Predictions of a model fitted to DFT:

1. BaAl<sub>3</sub>B (barium aluminum boride) [I4mm]: ML-DFT-r2SCAN estimated band-gap energy 0.00 eV
2. ScPd<sub>2</sub>Ga/Si(111) interface: ML-r2SCAN with HSE06 band edges (remark: this method failed a lab check) n-type Schottky barrier 0.40 eV
3. Li<sub>2</sub>TlTaS<sub>4</sub> (lithium thallium tantalum sulfide) [I-42m]: ML-DFT-r2SCAN estimated band-gap energy 2.62 eV
4. ThAs<sub>8</sub>O<sub>18</sub> [I-42m]: ML-DFT-HSE06 high-frequency dielectric constant 3.18
5. amorphous Zr56Zn31Nb13 oxide: ML-r2SCAN with HSE06's shift (remark: a learned potential made the glass; this method failed a lab check) estimated optical band gap E<sub>g</sub> from the Tauc plot 4.51 eV
6. In0.375Al0.625P/In0.25Ga0.75As0.4375P0.5625 on GaAs0.25P0.75(110): ML-HSE06 with spin–orbit coupling (remark: this method failed a lab check) barrier height for holes going from In<sub>0.375</sub>Al<sub>0.625</sub>P to In<sub>0.25</sub>Ga<sub>0.75</sub>As<sub>0.4375</sub>P<sub>0.5625</sub> -0.64 eV
7. amorphous Ge<sub>0.84</sub>Ti<sub>0.16</sub>O<sub>2</sub>: ML-r2SCAN+rVV10 (remark: a learned potential made the glass) formation energy -1.95 eV/atom
8. intermetallic YMgAl<sub>9</sub>Mo [P6/mmm]: ML-DFT-r2SCAN estimated band-gap energy 0.00 eV
9. intermetallic RhZrIr<sub>4</sub>Al<sub>2</sub> [P-3]: ML-DFT-r2SCAN estimated band-gap energy 0.00 eV
10. monolayer Sb2Te3 on 1T-TaSe2: ML-r2SCAN+rVV10 work of adhesion W<sub>adh</sub> for rigid separation 0.29 J/m²
11. Cu14Ni7Sn8IrRh2 [P4/n]: ML-DFT-r2SCAN shear elastic modulus 45.4 GPa
12. intermetallic Mo<sub>7</sub>V<sub>6</sub> [R-3m]: ML-DFT-r2SCAN shear elastic modulus 77 GPa